Estimates, from a fitted model

# ML-estimated thermal conductivity [W/(m K)]; ML-estimated bulk modulus [GPa]; ML-estimated formation enthalpy [eV/atom]
ZrZnPt = 11.9 149 -0.9
KInSb2 = 1.32 24.2 -0.34
KGd(CrO4)2 = 3.00 49.8 -2.3
Li2TmLuF8 = 3.65 85 -4.0
Nd2P4Pd7 = 11.0 138 -0.9
Sb0.1Bi1.9Te3 [R-3m, no. 166] = 1.32 35.2 -0.16
Cd2SnGeS5 = 0.85 36.1 -0.57
LuSi2Ni4 = 13.5 173 -0.69
Ta9Co2Sb14S11 = 1.88 102 -0.57
MnSnAs2 = 8.4 51 -0.19
SrCoSiO4 = 2.61 101 -2.8
DySSbSe2 = 1.05 46.0 -1.2
CrSiSe3 = 1.96 42.2 -0.63
Re3Se4Au [P-1] = 2.04 66 -0.29
NaBiSeO [P4/nmm] = 0.95 51 -1.1
Ca4ErBi3O10 = 1.32 67 -2.5
CsCd2Br5 = 0.457 14.8 -1.3
CsVS3 = 0.89 15.0 -1.1
Cd0.52Mg0.48Te [F-43m, no. 216] = 2.69 39.4 -0.75
Cd2Si = 7.4 63 0.02
Tm2GeO5 = 3.78 104 -3.3
Zr0.7Y0.3O1.926 [Fm-3m, no. 225] = 2.51 167 -3.8
Nb3Li4AgTe12 = 0.89 24.9 -0.56
GdZn12In4 = 26.6 75 -0.19